Machine-learning estimates, not calculations

compound & theory & remark & ideal work of separation [J/m²] \\
\hline
Nb$_3$Al$_2$C (100) grown on La$_2$O$_2$S (0001) & surrogate r²SCAN+rVV10 & this method failed a lab check: work of separation & 1.49 \\
WN (10-12) grown on Mo (110) & surrogate r²SCAN+rVV10 & - & 5.15 \\
Cu (110) grown on TmOI (001) & surrogate r²SCAN+rVV10 & this method failed a lab check: work of separation & 0.62 \\
SrCO$_3$ (101) grown on RbI (100) & surrogate r²SCAN+rVV10 & - & 0.54 \\